Rough figures, taken from calculations and perturbed at random

## wurtzite GaN, Mg on Ga's site next to a vacancy of Ga
approximate HSE06 results
remark: Mg_Ga–v_Ga(-4) may not be converged; Mg_Ga–v_Ga can rearrange into a lower defect
energy of the -3/-4 transition below the conduction band bottom: 0.2 eV